A fitted model's guesses (not simulated directly):

[ML-r2SCAN+rVV10 with HSE06 band edges] P4/nmm BiOF(001) on Cm InGa3N4(010) [wurtzite (11-20)]: VBO (film − the substrate) = -2.10 eV
[ML-r2SCAN+rVV10] (HI)(I2) (space group P21/c, No. 14), (10-1) face: surface energy per unit area = 0.15 J/m²